Surrogate-model predictions

ML-predicted r2SCAN+rVV10 run on R-3m Sr3P2O8(01-15) on Fm-3m ScN(100) finished: work of separation = 0.89 J/m²
ML-predicted r2SCAN+rVV10 run on ruthenium aluminide (110)/Pt-ended delafossite-type PtCoO₂(0001) stack (remark: this method has passed no lab check, and failed one on pairs that react) finished: work of separation = 5.67 J/m²
ML-predicted r2SCAN+rVV10 run on orthorhombic Cu₃Sn(021)/orthorhombic platinum silicide (101) stack finished: work of separation = 2.46 J/m²
ML-predicted r2SCAN+rVV10 run on cubic TbZn(100)/tetragonal pentaniobium trisilicide (100) stack finished: work of separation = 3.39 J/m²